Estimates, from a fitted model

# ML-estimated band-gap energy [eV]; ML-estimated formation enthalpy [eV/atom]; ML-estimated volume per atom [Å³]
Si0.12Ge1.88Sb2Te5 = 0.51, -0.17, 30
KGaS2 = 3.65, -1.26, 25
tetragonal ErV1.9As0.1BiO8 (space group I41/amd, #141) = 2.72, -2.53, 13.7
ordered Te0.5Se1.5Cu = 0.73, -0.16, 22
SrIn2Ni0.8Ge4Ir3.2 = 0.23, -0.52, 18.4
RbAlSi2S6 = 3.89, -1.18, 24
Sb0.25La3.75PbS7 = 2.04, -2.01, 25
Pb0.9978Eu0.0022S = 0.41, -0.52, 26
Sr8.007Ge2.033S24Bi7.949Sn0.01 = 1.38, -1.14, 26
monoclinic NaFe(CrO4)2 (space group P2/c, #13) = 1.50, -1.75, 13.7
Ni8Ga5O15Cl = 3.57, -1.67, 10.5
Sb0.08Bi1.92O3 = 2.93, -1.24, 16.5
TlCr0.6Ru0.4O3 = 0.91, -1.41, 13.0
Ba3Li2S4 = 3.55, -2.08, 26
LiFe4Nb3O12 = 1.58, -2.31, 10.9
Bi4BaTe7 = 0.25, -0.45, 35
Ge0.3Si0.7C = 2.85, -0.21, 10.8
Mg2LuPdH7 = 1.47, -0.43, 9.6
Be3Sb2O7 = 3.93, -2.29, 10.8
DyFe2H5C3O10 = 2.92, -1.53, 11.3
NaAs3F10 = 5.85, -2.32, 15.5
La5IO7 = 4.78, -3.65, 19.0
CdB2O3F2 = 5.78, -2.57, 10.0
Cs2ZrCl3.6I0.4Br2 = 3.45, -2.11, 34
Cs2Cd3Se4 = 2.66, -1.00, 32
Hf0.09Ti0.91O2 = 3.16, -3.30, 10.8
Ca3MoN4 = 2.66, -1.12, 16.1
In2Se2Ni4S5 = 0.74, -0.53, 17.9
In2Sb2H16Zr4S7N2 = 1.97, -0.59, 15.4
CeS4 = 1.79, -1.36, 23
Ag9Ru2C19F10 = 2.92, -0.27, 15.1
Cs3Tb0.16Sb1.84Cl9 = 3.00, -1.66, 33